Estimates, from a fitted model

# ML-estimated S-wave velocity [km·s⁻¹]; ML-estimated formation enthalpy [eV/atom]
Zr0.9Ti0.1 is 2.37 -0.07
Mg2Si0.49Sn0.5Bi0.0025Al0.0075 is 3.66 -0.25
Ca<sub>2</sub>P<sub>1.6</sub>As<sub>0.4</sub>O<sub>7</sub> is 3.75 -3.0
Ga<sub>0.71</sub>In<sub>0.29</sub>As<sub>0.44</sub>Sb<sub>0.56</sub> is 2.44 -0.26
Mn5Si0.86P0.14B2 is 4.19 -0.40
SbRhS<sub>4</sub> is 2.44 -0.40
Cd0.08Fe0.92S1.33 is 2.60 -0.56